Predictions of a model fitted to DFT (not first-principles results)

crystal, space group, system, functional, remark, result
Mg4Mn3NiIr5Au, I422, -, ML-DFT (r2SCAN), -, Pugh's ratio B/G 2.0
Ba3CO5, I4/mcm, temperature: 300 K, ML-DFT (r2SCAN), -, frequency below which phonons contribute 50% of κL 62 cm-1
GaSi2ON3, P21/m, -, ML-DFT (PBEsol), -, mean atomic volume 11 Å3/atom
AgAc2HS3, Immm, -, ML-DFT (r2SCAN), -, me* (DOS) 0.8 m0
CaNi4Si4, P42/nmc, -, ML-DFT (r2SCAN), -, ε″(633 nm) 20
GeTa(PO4)3, R3c, -, ML-hybrid DFT (HSE06), -, estimated minimum vertical band gap in the presence of SOC 5.5 eV
Hf3BPb, Cmcm, -, ML-DFT (r2SCAN), -, solar absorptivity of the opaque material 50 %
Hf-Zr-Fe-Ru compound HfZrFeRu, P2/m, -, ML-DFT (r2SCAN), -, product of resistivity and electron mean free path along the most favourable axis 19 ×10⁻¹⁶ Ω m²
Fr4ZnCdSiGeTe8, P1, -, ML-DD-r2SCANH with spin-orbit coupling, -, "bandgap difference (lowest direct − fundamental, DD-r2SCANH) 0.06 eV"
CSO3BrF3, P21/c, -, ML-r2SCAN+rVV10, -, gap to the next-higher conduction band 0.0 eV
LiMo3As3N, R-3c, -, ML-DFT (PBEsol), -, E-modulus 150 GPa
Na2HfSe2S, C2/m, Hf_Se defect, ML-r2SCAN with HSE06 band edges, further charges may be stable, acceptor level (0/-) below Ec 0.2 eV
La14Ta3In7BiO13, I4/mmm, -, ML-DFT (r2SCAN), -, L* (CIELAB colour) 69
BiF5, I4/m, Cu on Bi's site, ML-r2SCAN+rVV10 with HSE06 band edges, further charges may be stable, donor ionization energy (+/0) 3.0 eV
Hf-Cu-Sn compound Hf3Cu2Sn3, P-62m, -, ML-DFT (r2SCAN), -, DOS at the Fermi level (SOC included) 0.51 per eV per atom
ytterbium zirconium germanide YbZrGe2, Immm, -, ML-DFT (r2SCAN), -, DOS at the Fermi level (SOC included) 1.1 per eV per atom